| formula | space group | case | functional | remark | result |
|---|---|---|---|---|---|
| trigonal Ti14Nb5O4N17 | P3m1, trigonal | - | ML-r2SCAN meta-GGA | - | ΔEf -2.0 eV/atom |
| monoclinic AgGe3InGa | P21/m, monoclinic | - | ML-r2SCAN meta-GGA | - | ΔEf 0.1 eV/atom |
| junction between InxGa1−xAs (x = 0.75) and AlAs, coherently strained to (110)-oriented Al0.4375Ga0.5625As0.625Sb0.375 | - | - | ML-HSE06+SOC | this method failed a lab check | ΔEc (AlAs relative to In0.75Ga0.25As) 0.8 eV |
| tetragonal Pd2CrTaO6 | I4/m, tetragonal | - | ML-HSE06 hybrid DFT | - | estimated energy gap 0.0 eV |
| monoclinic calcium hafnate | C2/c, monoclinic | neutral V_O defect, O-rich | ML-r2SCAN meta-GGA | - | defect formation energy 6.9 eV |
| Co2B/CdS (10-10) | - | - | ML-r2SCAN with HSE06 band edges | this method failed a lab check | n-type SBH 0.2 eV |
| monoclinic Rb2CdI4 (001) | P21/m, monoclinic | from the bulk band edges | ML-r2SCAN+rVV10 | - | IP 5.5 eV |
| Sn0.75Ga0.14In0.05Zn0.06O1.85 glass | - | - | ML-r2SCAN meta-GGA | a learned potential made the glass | DC dielectric constant 14 |
| triclinic TeV2(PO4)3 | P-1, triclinic | - | ML-r2SCAN+U | - | me* 13 m_e |
| Si0.74La0.21Ti0.05O1.9 glass | - | - | ML-r2SCAN meta-GGA | a learned potential made the glass | ΔEf -3.1 eV/atom |
| Ta3BC2 | Cmcm | (113) surface | an ML model of the study of adsorption in HSE06 (starting from r2SCAN's structures) | - | adsorption energy E_ads of F at the HSE06 level -1.6 eV |
| amorphous SiO2/HfO2 with an oxide layer of 75% Mo and 25% Ce | - | - | ML-r2SCAN meta-GGA | a learned potential made the glass; this method failed a lab check; the HfO2 is largely crystalline | threshold-voltage change (ΔVTH) -0.40 V |
| I4/mmm La2BiO2(103) on Fm-3m CaF2(111) | - | - | ML-r2SCAN+rVV10 | this method failed a lab check | work of separation 0.7 J/m² |
| rhombohedral Pt3Co (01-15) | R-3m, rhombohedral | - | ML-r2SCAN meta-GGA | - | surface energy 1.7 J/m² |
| hexagonal LiScS2 | P63/mmc, hexagonal | - | ML-r2SCAN meta-GGA | - | ΔEf -2.0 eV/atom |
| orthorhombic Y4GeS2 (001) | Cmme, orthorhombic | - | ML-r2SCAN meta-GGA | - | WF 3.1 eV |